crystal  space group  method  result
Tc3VSb2P6O24  R3  ML-r²SCAN+U shifted to the HSE06 gap  birefringence Δn at 589 nm 0.109
Mn2ZrV3  P4/mmm  ML-DFT-r2SCAN  Im ε_inter at ħω = 0.75 eV 45.2